Al₂MgSb₂Se₄ in P-3m1 by ML-HSE06 -> high-frequency dielectric constant 7.06
Cd₄OS₃ in Pmn2₁, Ga on the Cd site by ML-HSE06 (remark: further charges may be stable) -> transition level ε(+/0) measured from the VBM 1.79 eV
P-6m2 WC(11-20) on P63/mmc MoTe2(0001) by ML-r2SCAN+rVV10 with HSE06 band edges (remark: this method failed a lab check) -> Schottky barrier Φ_n 0.38 eV
MoCaO₄ in I4₁/amd by ML-r²SCAN -> low-frequency dielectric constant 8.0